Machine-learning estimates for materials that may not exist (not simulated directly):

At the ML-r2SCAN+rVV10 level, the (101) surface plane of Sr₂Ag₃US₆ (C2/m) (from the bulk band edges) shows an ionisation energy of 4.96 eV.

According to ML-r2SCAN, the (110) surface plane of Ra₂Nd₂Co₄O₁₁ (Pmmm) has a specific surface energy of 1.01 J/m^2.

According to ML-r2SCAN+rVV10 with HSE06 band edges, Pm-3m LaMg(111) on P63/mmc InGaO3(10-10) (remark: this method failed a lab check) has a φ_Bn of -0.22 eV.

According to an ML model of a learned potential, amorphous Ga₂O₃–Ta₂O₅ (61 mol% Ga₂O₃, 39 mol% Ta₂O₅) has a mass per unit volume of 5.46 g/cc.

At the ML-r2SCAN level, amorphous SiO₂/HfO₂ with a mixed-oxide dipole layer (75% Li, 25% Ac) (remark: a learned potential made the glass; this method failed a lab check; the HfO2 is largely crystalline) shows a ΔV_T of -0.837 V.

At the ML-HSE06 on a learned potential's paths level, O migration by the vacancy mechanism in Ba8HfTi7O24 (I4mm) (charge: -2, path: the easiest) shows a diffusion barrier of 0.66 eV.

At the ML-r2SCAN+rVV10 level, amorphous ZnO–B₂O₃–WO₃ (69.6 mol% ZnO, 10.5 mol% B₂O₃, 19.9 mol% WO₃) (remark: a learned potential made the glass) shows a density (d) of 5.41 g/cc.

According to ML-r2SCAN, quasi-harmonic to first order, Bi4TiTe8 (R-3m) has a r2SCAN-calculated average linear thermal expansivity at T = 300 K of 18.2 ppm/K.

According to ML-r2SCAN, Bi24InGa7O48 (Cm) has a CBM effective mass of 0.71 m0.

According to ML-r2SCAN+rVV10, the (131) surface plane of AgSc₅S₈ (C2/m) has a specific surface energy of 0.64 J/m^2.

According to ML-r2SCAN, Y₂TiO₂N₂ (R3m) has a hole effective mass m_p* of 1.13 m0.

At the ML-r2SCAN+rVV10 level, ordered SmRbTe₁.₅Se₀.₅ (Cm) (remark: without LO-TO splitting) shows a highest phonon wavenumber at q = 0 (without LO–TO splitting) of 164 cm^-1.

At the ML-HSE06 level, BaLaInO₄ (barium lanthanum indate) (Pca2₁) shows a static relative permittivity of 21.2.

According to ML-r2SCAN+rVV10, FrK₃Se₂ (Pmc2₁) has a CBM effective mass of 0.28 m0.

According to ML-r2SCAN+D3, amorphous Ge29As13Te32S26 (remark: a learned potential made the glass) has a formation energy of -0.04 eV per atom.

At the ML-r2SCAN+rVV10 level, Li₃NbTeSe₃ (Pnma) shows a rigidity modulus of 6.8 GPa.

At the ML-r2SCAN level, Zr₃Ir₂CoZn₂Al (Amm2) shows a plasma energy of 2.80 eV.

At the ML-r2SCAN level, a dilute La impurity in Ti (titanium) (Im3̄m) shows an enthalpy of solution from the pure element of 1.64 eV.

At the ML-r2SCAN level, Sn₅TeAs₄ (P1̄) shows a predicted energy band gap of 0.00 eV.

According to ML-HSE06 + spin-orbit coupling, MgS/Si0.25Ge0.75 on Si(001) (remark: this method failed a lab check) has a conduction band lineup (Si₀.₂₅Ge₀.₇₅ measured from MgS) of -0.39 eV.

According to ML-r2SCAN+U and HSE06, Li₂Co(SeO₄)₂ (P2₁/c) has an ε_∞ of 2.82.

At the ML-r2SCAN level, Tb2Y8As3PS5 (P4/mmm) shows a rigidity modulus of 58 GPa.

According to ML-PBEsol, V3AsN (Cmcm) has a predicted energy band gap of 0.00 eV.

At the ML-r2SCAN with HSE06's shift level, amorphous Zr₀.₄₃Hf₀.₃₆Si₀.₂₁O₀.₇₄N₀.₈₄ (remark: a learned potential made the glass; this method failed a lab check) shows a predicted optical band gap (Tauc) of 3.26 eV.